Rough figures, taken from calculations and perturbed at random.

For reference, the approximate r²SCAN+rVV10 with HSE06 band edges Ev(Ge2Sb2Te5) - Ev(InP) for the Ge2Sb2Te5(0001) [P-3m1]/InP(111)B [F-43m] heterojunction is -0.1 eV.
Checked the approximate r²SCAN+rVV10 with HSE06 band edges Ev(CsAu) - Ev(Ca2Ta2O7) for the CsAu(110) [Pm-3m]/Ca2Ta2O7(110) [Fd-3m] heterojunction and got about 1.03 eV.
The approximate r²SCAN+rVV10 with HSE06 band edges data give the Ev(SrNb6O16) - Ev(MnSe) for Amm2 SrNb6O16(010) on Fm-3m MnSe(100) as about -2.32 eV.
What does approximate r²SCAN+rVV10 with HSE06 band edges give for the Ev(YScO3) - Ev(Y2MoO6) of the YScO3(100) [Pnma]/Y2MoO6(010) [C2/c] heterojunction? 0.43 eV.
Based on approximate r²SCAN+rVV10 with HSE06 band edges, the Ev(HfO2) - Ev(Cs2TeCl6) for the HfO2(010) [Pbca]/Cs2TeCl6(100) [Fm-3m] heterojunction is estimated at 0.4 eV.
The value we adopt for the approximate r²SCAN+rVV10 with HSE06 band edges Ev(Cu3VSe4) - Ev(Y2O3) of P-43m Cu3VSe4(110) on Ia-3 Y2O3(110) is 2.11 eV.
The approximate r²SCAN+rVV10 with HSE06 band edges Ev(Ba2In2O5) - Ev(LiBr) for the Ba2In2O5(100) [Ima2]/LiBr(100) [Fm-3m] heterojunction is about 1.28 eV.
Approximate r²SCAN+rVV10 with HSE06 band edges Ev(SrSnO3) - Ev(BaSrTi2O6) for the SrSnO3(010) [Pnma]/BaSrTi2O6(110) [I4mm] [perovskite (100)] heterojunction: -0.83 eV.
